Provenance: each value below was estimated by a machine-learned model emulating the named method, and none was calculated or measured. Some random noise has been added.

Note that the ML-estimated HSE06 pair binding energy (energy of the isolated neutral defects minus that of the neutral pair) for the 1NN complex of one Li atom in an interstitial position with substitutional Mn in germanium is 1.53 eV.
Based on ML-estimated HSE06, the pair stabilization energy (energy saved by combining two neutral defects into a neutral complex) for an interstitial Li atom adjacent to the Cl interstitial in germanium is estimated at 0.1 eV.
The ML-estimated HSE06 prediction for the pair binding energy (neutral charge states, negative if unbound) of silicon containing a substitutional Sc atom and one Ge atom in place of a host Si atom as nearest neighbours is about 0.0 eV.
Within ML-estimated HSE06, the attachment energy (one extra neutral interstitial joining a neutral cluster, positive if bound) for the Mg2V cluster in silicon after capturing a single O interstitial comes to about 2.2 eV.
Turning to C at an interstitial site held at a complex of one vacancy and four Ge on adjoining lattice sites in silicon, the ML-estimated HSE06 trapping energy (energy released when the neutral cluster binds one more neutral interstitial) amounts to 5.14 eV.
What does ML-estimated HSE06 give for the pairwise binding energy of SiGe, ordered as zinc blende (the real alloy is random) containing substitutional O on the Ge site and one vanadium atom in place of a host Si atom as nearest neighbours (remark: all defects neutral)? about 2.2 eV.
According to ML-estimated HSE06, the binding energy (drop in energy from two distant neutral defects to one neutral pair) for interstitial Zr and interstitial Ru on neighbouring sites in SiGe, ordered as zinc blende (the real alloy is random) equals about 1.6 eV.
Question: For silicon containing Mn occupying one Si site and Y substituting for Si as nearest neighbours, what is the defect-pair binding energy (all species neutral, positive for attraction) in ML-estimated HSE06? Answer: 2.1 eV.
ML-estimated HSE06 puts the neutral complex binding energy for the 1NN complex of B at an interstitial site with one Au atom in place of a host Si atom in SiGe at 2.16 eV.
